Formula, Space group, System, Method, Result
YTc6Si2, Cm, -, ML-r²SCAN+rVV10, modulus of elasticity in shear 78 GPa
tetragonal Ag1 Al1 Be2 O4, No. 121, "(001) surface, from the bulk band edges", ML-HSE06, ionisation energy 5.59 eV